{"compound": "amorphous Ge₃₅Sb₃₄S₂₂Se₉", "method": "ML-r2SCAN+rVV10", "remark": "a learned potential made the glass", "density ρ [g/cm^3]": 4.93}
{"compound": "amorphous B₀.₇₂Si₀.₂₈O₀.₇₃₆N₀.₆₀₂", "method": "ML-r2SCAN+rVV10", "remark": "a learned potential made the glass", "density ρ [g/cm^3]": 2.13}
{"compound": "amorphous Sb₃₄As₁₂P₁₀Te₄₄", "method": "ML-r2SCAN+rVV10", "remark": "a learned potential made the glass", "density ρ [g/cm^3]": 5.62}
{"compound": "amorphous 90.7PbO-9.3Y₂O₃ (mol%)", "method": "ML-r2SCAN+rVV10", "remark": "a learned potential made the glass", "density ρ [g/cm^3]": 7.63}
{"compound": "amorphous B64Si36 oxynitride with 44% N", "method": "ML-r2SCAN+rVV10", "remark": "a learned potential made the glass", "density ρ [g/cm^3]": 2.16}
{"compound": "amorphous Ge51S22Se27", "method": "ML-r2SCAN+rVV10", "remark": "a learned potential made the glass", "density ρ [g/cm^3]": 4.31}
{"compound": "amorphous 53.6Al₂O₃-40MgO-6.4Ga₂O₃ (mol%)", "method": "ML-r2SCAN+rVV10", "remark": "a learned potential made the glass", "density ρ [g/cm^3]": 3.24}
{"compound": "amorphous Si65Mo35 oxynitride with 18% N", "method": "ML-r2SCAN+rVV10", "remark": "a learned potential made the glass", "density ρ [g/cm^3]": 3.40}
{"compound": "amorphous In₁₁Se₄₇Te₄₂", "method": "ML-r2SCAN+rVV10", "remark": "a learned potential made the glass", "density ρ [g/cm^3]": 5.32}
{"compound": "amorphous 42SiO₂-38CaO-20MgO (mol%)", "method": "ML-r2SCAN+rVV10", "remark": "a learned potential made the glass", "density ρ [g/cm^3]": 2.83}
{"compound": "amorphous Si96Mo4 oxynitride with 17% N", "method": "ML-r2SCAN+rVV10", "remark": "a learned potential made the glass", "density ρ [g/cm^3]": 2.50}
{"compound": "amorphous 52.1PbO-41.5BaO-6.4Bi₂O₃ (mol%)", "method": "ML-r2SCAN+rVV10", "remark": "a learned potential made the glass", "density ρ [g/cm^3]": 7.04}